Approximate values from a learned model for real and hypothetical materials

a-Zr48H27Si25 (density 1.553 g/cm³) / ML-r2SCAN+rVV10 (remark: a learned potential made the glass) / E_form: -0.54 eV atom⁻¹
Rb3RaCa2Be3As5 [P1], (11-2) surface / ML-r2SCAN+rVV10 / surface energy σ: 0.60 J/m²
monolayer h-BN/Ti2CCl2 / ML-r2SCAN+rVV10 / unrelaxed work of adhesion: 0.26 J/m²
Ba3Si2As4 [C2/c, monoclinic], Se on the As site / ML-r2SCAN+rVV10 with HSE06 band edges (remark: further charges may be stable) / (+1/0) donor level above the valence band: 1.31 eV
fcc Rh, dilute Ge impurity / ML-r2SCAN meta-GGA / ΔH_sol (elemental solute reference): -0.80 eV
HfPd3O8 [Immm, orthorhombic] / ML-r2SCAN meta-GGA / predicted VBM–CBM gap: 0.35 eV
YPdSi(101) surface [Pnma, orthorhombic] / ML-RPBE / DFT-RPBE adsorption energy E_ads of H: -0.48 eV
ordered GaSb0.125As0.875 [P321, trigonal], temperature: 300 / ML-r2SCAN+rVV10 / average LTC at 300 K excluding isotope scattering, from r2SCAN Boltzmann transport calculations: 22.7 W/(m K)